# Approximate values from a learned model (not simulated directly)

Formula, Theory, Remark, Static dielectric constant
"a-B:H (67 at.% B and 33 at.% H, density 1.948 g/cm³)", ML-r2SCAN, a learned potential made the glass, 10
"a-B–Ga–O (25.2 at.% B, 14.8 at.% Ga and 60 at.% O)", ML-r2SCAN, a learned potential made the glass, 6.1